# A fitted model's guesses

| Compound | Space group | Case | Theory | Remark | Result |
|---|---|---|---|---|---|
| Hf2Co(112) surface | Fddd, orthorhombic | - | ML-DFT-r2SCAN | - | E_vac − EF 3.93 eV |
| CsS (010)/CuFeO2 (01-12) | - | - | ML-r²SCAN+rVV10 | this method failed a lab check | ideal work of separation (W_sep) 0.63 J m-2 |
| junction between PbZrO3 and PbTi0.5Zr0.5O3 on Ba0.5Pb0.5ZrO3(001) | - | - | an ML model of a dielectric-dependent hybrid with spin–orbit coupling | this method failed a lab check | conduction band offset ΔEc (positive if lower in PbZrO3) -0.27 eV |
| Sr4Ta2O9 | P6_3/m, hexagonal | - | ML-DFT-r2SCAN | - | ε(0) 13.3 |
| ZnBe3O4 | I-42m, tetragonal | - | ML-DFT-r2SCAN | without LO-TO splitting | highest-frequency Γ mode without LO–TO splitting 814 cm⁻¹ |
| GaN (0001) contacted by NiP | - | - | ML-r²SCAN with HSE06 band edges | this method failed a lab check | electron injection barrier 1.04 eV |
| melt-quenched amorphous Mg0.68Al0.32O1.16 | - | - | ML-DFT-r2SCAN | a learned potential made the glass | static relative permittivity 9.5 |
| NaLi2Y3Zr6O18 | C2/c | - | ML-DFT-HSE06 | - | predicted bandgap 5.71 eV |
| TaV9Ga3P6O45 | P31m | - | ML-r²SCAN+U | - | shear modulus G 44.1 GPa |
| La3Ir on amorphous ZrO2 with 2 O/nm² between them | - | - | ML-DFT-r2SCAN | a learned potential made the glass | unrelaxed work of adhesion 3.94 J m-2 |
| Pd16HfGe15 | P2_1, monoclinic | - | ML-DFT-r2SCAN | - | shear modulus G 47.1 GPa |
| In | I4/mmm, tetragonal | dilute solid solution of silver | ML-DFT-r2SCAN | - | enthalpy of solution from the pure element 0.30 eV |
| Si (111) contacted by CuAl | - | - | ML-r²SCAN with HSE06 band edges | this method failed a lab check | electron injection barrier 0.59 eV |
| Sr5As3F | I4/mcm, tetragonal | - | ML-DFT-r2SCAN | - | conduction-band effective mass 0.28 m_e |
| La3Zn4Ge2 | C2/m, monoclinic | - | ML-DFT-r2SCAN | - | predicted bandgap 0.00 eV |
| Ba2Co(HPO4)2(H2PO4)2(011) surface | P2_1/c, monoclinic | from the bulk band edges | ML-DFT-HSE06 | - | ionisation energy 6.82 eV |